{"compound": "monolayer MoSSe (S side down) on a ZrSiSe electrode", "method": "ML-r2SCAN+rVV10", "unrelaxed work of separation [J/m²]": 0.30}
{"compound": "monolayer MoSi2N4 on a Td-MoTe2 electrode", "method": "ML-r2SCAN+rVV10", "unrelaxed work of separation [J/m²]": 0.27}
{"compound": "monolayer MoSe2 on a ZrTe2 electrode", "method": "ML-r2SCAN+rVV10", "unrelaxed work of separation [J/m²]": 0.27}
{"compound": "monolayer phosphorene on a CoSi2 (111) electrode", "method": "ML-r2SCAN+rVV10", "unrelaxed work of separation [J/m²]": 1.28}
{"compound": "monolayer GaTe on a VN (100) electrode", "method": "ML-r2SCAN+rVV10", "unrelaxed work of separation [J/m²]": 0.40}
{"compound": "monolayer BiOBr on a PtTe2 electrode", "method": "ML-r2SCAN+rVV10", "unrelaxed work of separation [J/m²]": 0.22}
{"compound": "monolayer GaTe on Ga(010)", "method": "ML-r2SCAN+rVV10", "unrelaxed work of separation [J/m²]": 0.41}
{"compound": "monolayer Bi2Se3 on Rh(111)", "method": "ML-r2SCAN+rVV10", "unrelaxed work of separation [J/m²]": 1.67}
{"compound": "monolayer ZrSe2 on CuZn(110)", "method": "ML-r2SCAN+rVV10", "unrelaxed work of separation [J/m²]": 0.69}
{"compound": "monolayer GaTe on a Ni (100) electrode", "method": "ML-r2SCAN+rVV10", "unrelaxed work of separation [J/m²]": 1.36}
{"compound": "monolayer BiOI on a Pt (100) electrode", "method": "ML-r2SCAN+rVV10", "unrelaxed work of separation [J/m²]": 0.97}
{"compound": "monolayer GaS on a CoSi2 (111) electrode", "method": "ML-r2SCAN+rVV10", "unrelaxed work of separation [J/m²]": 0.30}
{"compound": "monolayer SnSe2 on a Sb (01-12) electrode", "method": "ML-r2SCAN+rVV10", "unrelaxed work of separation [J/m²]": 0.38}
{"compound": "monolayer Sb2Te3 on an Ag (100) electrode", "method": "ML-r2SCAN+rVV10", "unrelaxed work of separation [J/m²]": 0.85}
{"compound": "monolayer ZrSe2 on a Rh (111) electrode", "method": "ML-r2SCAN+rVV10", "unrelaxed work of separation [J/m²]": 1.57}
{"compound": "monolayer BiOI on a Cd (10-10) electrode", "method": "ML-r2SCAN+rVV10", "unrelaxed work of separation [J/m²]": 0.30}
{"compound": "monolayer α-In2Se3 (tetrahedral In down) on a Co (0001) electrode", "method": "ML-r2SCAN+rVV10", "unrelaxed work of separation [J/m²]": 2.00}
{"compound": "monolayer SnS on a VS2 electrode", "method": "ML-r2SCAN+rVV10", "unrelaxed work of separation [J/m²]": 0.40}
{"compound": "monolayer PtS2 on a Sn (101) electrode", "method": "ML-r2SCAN+rVV10", "unrelaxed work of separation [J/m²]": 0.48}
{"compound": "monolayer α-In2Se3 (tetrahedral In down) on a RhTe2 electrode", "method": "ML-r2SCAN+rVV10", "unrelaxed work of separation [J/m²]": 0.28}
{"compound": "monolayer MoTe2 on an IrTe2 electrode", "method": "ML-r2SCAN+rVV10", "unrelaxed work of separation [J/m²]": 0.35}
{"compound": "monolayer WSe2 on a Zn (10-10) electrode", "method": "ML-r2SCAN+rVV10", "unrelaxed work of separation [J/m²]": 0.40}
{"compound": "monolayer MoSe2 on an Ag (100) electrode", "method": "ML-r2SCAN+rVV10", "unrelaxed work of separation [J/m²]": 0.75}